# Learned estimates of DFT results (not calculations)

| Compound | Functional | Remark | E-modulus [GPa] |
|---|---|---|---|
| amorphous Se70Pb30 oxide | ML-r2SCAN+rVV10 | a learned potential made the glass | 33 |
| non-crystalline Ni<sub>80</sub>B<sub>13</sub>Mo<sub>7</sub> | ML-r2SCAN | a learned potential made the glass; the modulus is about 15% above a fully relaxed glass's | 133 |
| La<sub>2</sub>O<sub>3</sub>–HfO<sub>2</sub> glass (44.9 mol% La<sub>2</sub>O<sub>3</sub>, 55.1 mol% HfO<sub>2</sub>) | ML-r2SCAN+rVV10 | a learned potential made the glass | 96 |
| HfO<sub>2</sub>–B<sub>2</sub>O<sub>3</sub>–Ga<sub>2</sub>O<sub>3</sub> glass (71.8 mol% HfO<sub>2</sub>, 24.4 mol% B<sub>2</sub>O<sub>3</sub>, 3.8 mol% Ga<sub>2</sub>O<sub>3</sub>) | ML-r2SCAN+rVV10 | a learned potential made the glass | 112 |
| Si<sub>43</sub>Se<sub>30</sub>Ge<sub>27</sub> glass | ML-r2SCAN+rVV10 | a learned potential made the glass | 59 |
| Si<sub>0.59</sub>Sr<sub>0.24</sub>Al<sub>0.17</sub>O<sub>0.86</sub>N<sub>0.55</sub> glass | ML-r2SCAN+rVV10 | a learned potential made the glass | 108 |
| C<sub>74</sub>B<sub>26</sub> glass (density 2.901 g/cm³) | ML-r2SCAN+rVV10 | a learned potential made the glass | 562 |
| amorphous Si50Al25Au13La12 oxide | ML-r2SCAN+rVV10 | a learned potential made the glass | 74 |
| non-crystalline Fe<sub>59</sub>Co<sub>22</sub>B<sub>19</sub> | ML-r2SCAN | a learned potential made the glass; the modulus is about 15% above a fully relaxed glass's | 175 |
| C<sub>72</sub>Ir<sub>16</sub>H<sub>12</sub> glass (density 2.399 g/cm³) | ML-r2SCAN+rVV10 | a learned potential made the glass | 272 |
| non-crystalline Fe<sub>70</sub>P<sub>26</sub>Hf<sub>4</sub> | ML-r2SCAN | a learned potential made the glass; the modulus is about 15% above a fully relaxed glass's | 151 |
| non-crystalline Co<sub>72</sub>Al<sub>22</sub>Si<sub>6</sub> | ML-r2SCAN | a learned potential made the glass; the modulus is about 15% above a fully relaxed glass's | 159 |
| B<sub>83</sub>P<sub>10</sub>C<sub>4</sub>H<sub>3</sub> glass (density 2.452 g/cm³) | ML-r2SCAN+rVV10 | a learned potential made the glass | 324 |
| SiO<sub>2</sub>-Y<sub>2</sub>O<sub>3</sub>-Ta<sub>2</sub>O<sub>5</sub> glass (molar ratio 95.3:4.2:0.5) | ML-r2SCAN+rVV10 | a learned potential made the glass | 67 |
| Nb<sub>2</sub>O<sub>5</sub>–In<sub>2</sub>O<sub>3</sub>–HfO<sub>2</sub> glass (40.8 mol% Nb<sub>2</sub>O<sub>5</sub>, 25.8 mol% In<sub>2</sub>O<sub>3</sub>, 33.3 mol% HfO<sub>2</sub>) | ML-r2SCAN+rVV10 | a learned potential made the glass | 96 |
| non-crystalline Fe<sub>58</sub>Co<sub>24</sub>B<sub>12</sub>Al<sub>6</sub> | ML-r2SCAN | a learned potential made the glass; the modulus is about 15% above a fully relaxed glass's | 158 |
| La<sub>2</sub>O<sub>3</sub>-B<sub>2</sub>O<sub>3</sub> glass (molar ratio 89:11) | ML-r2SCAN+rVV10 | a learned potential made the glass | 76 |
| ZrO<sub>2</sub>–TiO<sub>2</sub>–Bi<sub>2</sub>O<sub>3</sub> glass (58 mol% ZrO<sub>2</sub>, 28.4 mol% TiO<sub>2</sub>, 13.6 mol% Bi<sub>2</sub>O<sub>3</sub>) | ML-r2SCAN+rVV10 | a learned potential made the glass | 106 |
| amorphous Nb46Co41La13 oxide | ML-r2SCAN+rVV10 | a learned potential made the glass | 82 |
| amorphous Hf85Al9La6 oxide | ML-r2SCAN+rVV10 | a learned potential made the glass | 145 |
| SnO<sub>2</sub>-Ga<sub>2</sub>O<sub>3</sub>-In<sub>2</sub>O<sub>3</sub> glass (13.2 mol% Ga<sub>2</sub>O<sub>3</sub> and 12.6 mol% In<sub>2</sub>O<sub>3</sub>, balance SnO<sub>2</sub>) | ML-r2SCAN+rVV10 | a learned potential made the glass | 126 |
| non-crystalline Fe<sub>71</sub>B<sub>20</sub>W<sub>9</sub> | ML-r2SCAN | a learned potential made the glass; the modulus is about 15% above a fully relaxed glass's | 181 |
| Hf<sub>0.91</sub>Al<sub>0.09</sub>O<sub>1.28</sub>N<sub>0.45</sub> glass | ML-r2SCAN+rVV10 | a learned potential made the glass | 163 |
| Se<sub>35</sub>In<sub>33</sub>Ge<sub>32</sub> glass | ML-r2SCAN+rVV10 | a learned potential made the glass | 44 |